Please note that all values here are machine-learned estimates of the indicated method's results, not actual calculations or measurements. Some random noise has been added.

For an overlayer of Ru(0001) on Hf-ended HfB2(0001) (aluminium diboride structure) with 1.3e15 Cl atoms per square centimetre at the buried interface (remark: this method has passed no lab check, and failed one on pairs that react), the surrogate r2SCAN+rVV10 work of separation (relaxed, with the impurity staying on whichever surface gives the lower energy) is 1.12 J/m2.
In the case of wurtzite-type AlN(11-20) covered first with 4.7 atoms/nm² of Cl and then with Sb(0001) (remark: not checked against measurements), the work of separation (relaxed, with the impurity staying on whichever surface gives the lower energy) from surrogate r2SCAN is 0.3 J/m2.
Method: surrogate r2SCAN+rVV10; property: relaxed work of separation; structure: the Ag(001)/molybdenum disilicide-type WSi2(001) interface after the addition of F at a dose of 1.1e15 cm^-2 (remark: this method has passed no lab check, and failed one on pairs that react); value: 0.5 J/m2.
At the surrogate r2SCAN level, the relaxed separation energy per unit area for the In(101)/rock salt-type ZrC(001) boundary decorated with 1.08 ML of O (remark: not checked against measurements) is 1.3 J/m².
